In place of calculations or measurements, all entries below give a machine-learned model's estimate of what the named method would yield. Some random noise has been added.

If estimated HSE06 is used for N occupying one Si site and Be at a site normally held by Ge on neighbouring sites in SiGe, ordered as zinc blende (the real alloy is random), the resulting pair binding energy (energy of the isolated neutral defects minus that of the neutral pair) is 1.9 eV.
The value we adopt for the estimated r2SCAN+rVV10 relaxed work of separation (cost per unit area of detaching the film, with the impurity on the more favourable face) of IrO2(100) (rutile structure) covered first with Al at 11.8 atoms per nm² and then with W(110) (remark: this method has passed no lab check, and failed one on pairs that react) is about 3.0 J/m².
System: the O_i defect paired with an interstitial F atom at nearest-neighbour distance in monoclinic ZrO2; functional: estimated HSE06; binding energy (drop in energy from two distant neutral defects to one neutral pair): 0.5 eV.
The estimated r2SCAN+rVV10 relaxed separation energy per unit area for the TiN(001)/rock salt-type MgO(110) interface with 9.4e14 atoms/cm² of C (remark: this method failed a lab check: a work of adhesion's change between two substrates) is about 1.21 J/m2.
Based on estimated r2SCAN, the bulk-to-interface segregation energy for a single Nb interstitial at an interface site in the YSn3/SiGe(001) stack (remark: an idealized interface) is estimated at -1.3 eV.
For the pair stabilization energy (energy saved by combining two neutral defects into a neutral complex) for a single H atom replacing Sb and Mo at a site normally held by Ga side by side in zinc-blende GaSb, the estimated HSE06 value is about 1.5 eV.
Question: For Nb (bcc) on Si(001) with the Hf_i defect at the interface (remark: an idealized interface), what is the interface segregation energy (lowest-energy interface site minus semiconductor bulk site) in estimated r2SCAN? Answer: -3.02 eV.
For reference, the estimated r2SCAN interface segregation energy (lowest-energy interface site minus semiconductor bulk site) for Sb at a site normally held by Si at the Si(111) face beneath a layer of LaB6 (relaxed from COD 2104747) (remark: an idealized interface) is about -1.1 eV.
Turning to the Ir(001)/LaAlO3(11-20) (rhombohedral perovskite structure) junction incorporating 4.9 atoms of O per square nanometre (remark: this method failed a lab check: a work of adhesion's change between two substrates), the estimated r2SCAN+rVV10 relaxed separation work (lower of the values for leaving the impurity on the film or on the substrate) amounts to 2.1 J/m².
The value we adopt for the estimated r2SCAN interfacial dopant segregation energy of substitutional Mg on the Si site placed at the Ba-on-Si(001) interface (remark: an idealized interface) is about -1.64 eV.
For the nearest-neighbour pair of the Nb_Si substitutional defect and the C-on-Ge substitution in SiGe, ordered as zinc blende (the real alloy is random), the estimated HSE06 binding energy (separated minus paired, all defects neutral) is 1.5 eV.
The estimated HSE06 value of the pairing energy (isolated neutral defects minus neutral pair, positive if bound) for a complex of Bi at a site normally held by Ga and one Ru atom in an interstitial position at nearest-neighbour separation in zinc-blende GaAs is about 0.5 eV.
Property: work of adhesion (energy per area to part the interface into relaxed surfaces, leaving the impurity where the energy is lower); system: W2C(111) (ζ-Fe2N structure) covered first with a sheet density of 6.1e14 C atoms per cm² and then with Cu(001) (remark: this method has passed no lab check, and failed one on pairs that react); estimated r2SCAN+rVV10 value: 2.9 J/m2.
Estimated HSE06 pairing energy (isolated neutral defects minus neutral pair, positive if bound) for interstitial Au immediately neighbouring Si on the Ge sublattice in Ge: 0.29 eV.
Applied to the Ti_i defect bound to the vacancy-centred Sb4V cluster in germanium, estimated HSE06 gives the incremental binding energy (separate cluster and interstitial minus the combined complex, all neutral) as 1.26 eV.
The entry for one Cr atom in an interstitial position at the plane of contact between amorphous ScTaO4 and Si(001) (remark: an idealized interface; a learned potential made the glass) records the estimated r2SCAN best-site segregation energy (interface minus semiconductor interior) as 0.06 eV.
